Estimates for ideal, clean interfaces

Q: What does surrogate r²SCAN+rVV10 give for In(101)/Li3PO4(110) (remark: this method failed a lab check: a work of adhesion's change between two substrates)?
A: The ideal work of separation is 0.33 J m⁻².